Approximate values from a learned model for known or invented materials

Task: estimate the ML-r2SCAN and r2SCAN+rVV10 result for In(NH3)(NH2)F2 (P21/c).
Answer: static dielectric constant 5.79

Task: estimate the ML-r²SCAN result for LiAlSi2N4 (Pbca).
Answer: static dielectric constant 8.4

Q: What does ML-r2SCAN and r2SCAN+rVV10 give for Fr₂TiAs₂ (Ibam, #72)?
A: The static dielectric constant is 14.3.

Q: What does ML-r²SCAN give for Sr₅VN₅ (R3, #146)?
A: The static dielectric constant is 16.5.